Estimates, from a fitted model

For each compound: ML-estimated second-order elastic constant C11 [GPa]; ML-estimated rigidity modulus [gigapascals]; ML-estimated bulk modulus [GPa]
CsErO₂ is 170 47 90
Ag5BiH8 is 66 15 45
Nb₀.₈₁Mo₀.₁₉ is 270 44 190
HoFe4.8Mo7.2 is 310 80 210
Mg₀.₉₇Mn₀.₀₃O₂H₂ is 160 37 41
Ga₆Yb is 100 27 64
In₀.₉Ga₀.₁N is 220 61 130
PdPm is 100 22 77
Al₀.₈₁Y₀.₁₉ is 120 35 78
KTm6LiSeO13 is 210 59 130
Ga₂Os is 320 110 200
Mn1.03Se1.98S0.02 is 90 29 54
Sr9Cd38 is 67 20 42
F₁₂Sc₂Sr₃ is 120 36 69
CaClI is 41 9 16
Fe₁.₉Er₀.₁O₃ is 310 75 200
O₄RuYb is 310 74 180
BC (space group Fm3̄m, #225) is 670 210 270
TiIr₁.₁₇Pd₀.₈ is 350 100 240
Cs0.99K0.01CaF3 is 100 29 50
CaH₂Se₂ is 42 10 20
ZrC₀.₈₉₁₈B₀.₀₁₈₂ is 460 170 220
Eu2S3 is 120 34 80
Ti₀.₂Cr₂.₈ is 350 110 200
Mn51Zr14 is 180 73 130
F₂KRb (space group Fm3̄m, #225) is 62 15 30
TbBrO is 140 29 48
LaBa is 23 9 15
BPd₄ is 250 50 190
LaPb is 80 25 52
Br₆HfRb₂ is 23 7.2 14
YbNbS4 is 120 29 69